Machine-learning estimates, not calculations

{"formula": "P4/mmm TaRu(101) on C2/m TaSb2(20-1)", "xc": "estimated r2SCAN+rVV10", "work of separation [J/m²]": 3}
{"formula": "defect chalcopyrite ZnIn2Se4(100) on a cubic CaF2(110) substrate", "xc": "estimated r2SCAN+rVV10", "work of separation [J/m²]": 0.2}
{"formula": "cubic ZrRh3(110) on a cubic GaAs(100) substrate", "xc": "estimated r2SCAN+rVV10", "remark": "this method failed a lab check: work of separation", "work of separation [J/m²]": 3.3}
{"formula": "tetragonal ZrS(001) on a tetragonal Ba2ZrO4(001) substrate", "xc": "estimated r2SCAN+rVV10", "remark": "this method failed a lab check: work of separation", "work of separation [J/m²]": 0.4}
{"formula": "hexagonal Ni3N(0001) on a cubic GaP(111)A substrate", "xc": "estimated r2SCAN+rVV10", "remark": "this method failed a lab check: work of separation", "work of separation [J/m²]": 2.8}
{"formula": "cubic CdS(111)B on an orthorhombic BiF3(101) substrate", "xc": "estimated r2SCAN+rVV10", "work of separation [J/m²]": 0.6}
{"formula": "bcc K(100) on an orthorhombic ZrGe2(001) substrate", "xc": "estimated r2SCAN+rVV10", "work of separation [J/m²]": 0.8}
{"formula": "orthorhombic SrSn(010) on a hexagonal AuSn(0001) substrate", "xc": "estimated r2SCAN+rVV10", "work of separation [J/m²]": 1.9}
{"formula": "tetragonal TiSb2(101) on a tetragonal Zr3Te(110) substrate", "xc": "estimated r2SCAN+rVV10", "work of separation [J/m²]": 3.6}
{"formula": "orthorhombic CoB(001) on an orthorhombic GdAlO3(110) substrate", "xc": "estimated r2SCAN+rVV10", "remark": "this method failed a lab check: work of separation", "work of separation [J/m²]": 1.9}
{"formula": "face-centered cubic Ni(100) on an orthorhombic Co2Si(001) substrate", "xc": "estimated r2SCAN+rVV10", "work of separation [J/m²]": 4.6}
{"formula": "bcc Na(100) on a tetragonal SrS2(001) substrate", "xc": "estimated r2SCAN+rVV10", "remark": "this method failed a lab check: work of separation", "work of separation [J/m²]": 2}
{"formula": "cubic PbSe(100) on a rhombohedral KLaO2(0001) substrate", "xc": "estimated r2SCAN+rVV10", "work of separation [J/m²]": 0.3}
{"formula": "P-3m1 SrZn2P2(0001) on P-3m1 MgI2(0001)", "xc": "estimated r2SCAN+rVV10", "work of separation [J/m²]": 0.3}
{"formula": "TaN(10-10) (P-6m2) on a cubic Fe3O4(110) substrate", "xc": "estimated r2SCAN+rVV10", "work of separation [J/m²]": 1.7}
{"formula": "bct Pa(110) on a cubic YbHg(111) substrate", "xc": "estimated r2SCAN+rVV10", "work of separation [J/m²]": 2.3}